# Surrogate-model predictions for known or invented materials

ML-HSE06 hybrid DFT gives tetragonal GaInMgS4 (P4122) a refractive index n of 2.42.
ML-r2SCAN+rVV10 and r2SCAN predicts that orthorhombic BeK2SiS4 (Fddd) has a summed IR intensity ΣI_IR of 2696 km/mol.
ML-DD-r2SCANH with spin-orbit coupling gives orthorhombic SrSi2 (Pnma) a smallest vertical gap relative to the band gap E_g, both from DD-r2SCANH of 0.149 eV.
ML-r2SCAN meta-GGA gives tetragonal PdNiNb2 (P4/mmm) a stiffness coefficient c66 of 80.5 GPa.
ML-r2SCAN+rVV10 gives CsKZnBr4 (P21/m) a splitting of the top two valence bands of 0.007 eV.
ML-r2SCAN meta-GGA predicts that orthorhombic SnFeSc (Amm2) has a magnitude of the spin polarization at the Fermi level of 1.0 %.
ML-r2SCAN meta-GGA gives VCu6Zn6 (Immm) a plasma frequency along the direction where it is lowest of 2.92 eV.
ML-r2SCAN meta-GGA predicts that orthorhombic SrO2 (Pnma) has a dimensionless Fröhlich coupling strength for electrons of 4.0.
ML-r2SCAN meta-GGA predicts that orthorhombic MgCu2F6 (Pnnm) has a stiffness coefficient c12 of 40 GPa.
ML-r2SCAN meta-GGA predicts that hexagonal Pd2CaSi (P63/mmc) has a v_m of 2.73 km s⁻¹.
ML-r2SCAN shifted to the HSE06 gap gives triclinic IrBiBa2O6 (P-1) an ideal solar cell efficiency for a 0.5 μm thick absorber with direct absorption only of 28.7 %.
ML-r2SCAN+rVV10 with HSE06 band edges predicts that a TaSb2 (20-1) contact to RuSb2 (101) (remark: this method failed a lab check) has a p-SBH of 0.26 eV.
ML-GW (G0W0@r2SCAN) gives tetragonal ordered Cd0.5Zn0.5S (I-42d) a predicted lowest direct bandgap including spin-orbit interaction of 2.86 eV.
ML-r2SCAN+rVV10 predicts that the Ta-terminated ε-Fe2N-type Ta2N (10−11)–Ir (111) interface has a vertical distance across the interface of 1.74 Å.
ML-r2SCAN+rVV10 predicts that rhombohedral BiY3Gd3SmO2 (R-3) (remark: 4f moments left out) has a magnetization M of 0.002 μB per atom.
ML-r2SCAN meta-GGA predicts that tetragonal Sn2Ag2Ca (I4/mmm) has a bulk modulus B of 58 GPa.
ML-HSE06 hybrid DFT predicts that C_Sb in cubic NiScSb (F-43m) (remark: further charges may be stable) has a transition level ε(-/0) measured down from the CBM of 0.35 eV.
ML-r2SCAN meta-GGA predicts that LiAgCdSnSe4 (I-4) has a m*_DOS,h of 1.59 m_0.
ML-r2SCAN+rVV10 gives monoclinic NpSc2Li3Te6 (C2/m) a ΔE to next VB (same spin) of 0.029 eV.
ML-r2SCAN meta-GGA predicts that hexagonal Ti2CAs (P63/mmc) has a ρλ along the worst axis of 12.7 ×10⁻¹⁶ Ω m².
ML-r2SCAN+rVV10 with HSE06 band edges predicts that P63/mmc Dy(10-10) on P63/mmc Mg3BN3(10-12) (remark: this method failed a lab check; 4f levels left out) has a p-SBH of 2.27 eV.
ML-r2SCAN meta-GGA predicts that rhombohedral In3Te4Se (R-3m) has a phonon free energy at 1000 K of -549 meV atom⁻¹.
ML-r2SCAN meta-GGA predicts that Gd2Al2Ge (Pmm2) has an interband ε_2 at 1.5 eV of 20.2.
ML-r2SCAN+rVV10 shifted to the HSE06 gap predicts that NaCaCdCl5 (Cmcm) has an ideal solar cell efficiency for a 0.5 μm thick absorber with direct absorption only of 0.0 %.
ML-r2SCAN shifted to the HSE06 gap gives rhombohedral Rh3LiCs2F12 (R-3m) an energy at which direct absorption first reaches 10 per micrometre of 3.79 eV.
ML-r2SCAN meta-GGA gives tetragonal AlIr2Sr2Si (P4mm) a maximum plasma frequency of 3.35 eV.
ML-r2SCAN meta-GGA gives orthorhombic IrZnLa (Pnma) a λ × ρ_0 of 21.1 ×10⁻¹⁶ Ω m².
ML-r2SCAN meta-GGA predicts that Ba2Ca(AuO3)2 (R-3m) (at 300 K) has a percent 4-phonon contribution to τ⁻¹ of heat-carrying phonons of 17.9.
ML-r2SCAN+rVV10 predicts that a film of RuAl (110) on Zr2Si (101) has a work function of RuAl minus that of Zr2Si of 1.43 eV.
ML-r2SCAN+rVV10 with HSE06 band edges gives an InN (11-20)/InGaN2 (100) [wurtzite (11-20)] junction a CBO (InN relative to InGaN2) of -0.97 eV.
ML-r2SCAN with HSE06 band edges predicts that O_P in triclinic RuP3 (P-1) (remark: further charges may be stable) has a transition level ε(-/0) measured down from the CBM of 0.49 eV.
ML-r2SCAN meta-GGA gives tetragonal RhMg2CaBa (P4/mmm) a longitudinal sound velocity of 4.08 km s⁻¹.